a-B0.45Al0.45Sr0.1O1.45 by ML-r²SCAN (remark: a learned potential made the glass) -> static dielectric constant 6.48
a-SiMgOxNy (Si:Mg = 89:11, O:N = 64:36) by ML-r²SCAN (remark: a learned potential made the glass) -> static dielectric constant 6.20
amorphous Sb31Se58S11 by ML-r²SCAN (remark: a learned potential made the glass) -> static dielectric constant 23.8
a-Hf0.56Si0.24Ta0.2O2.1 by ML-r²SCAN (remark: a learned potential made the glass) -> static dielectric constant 13.6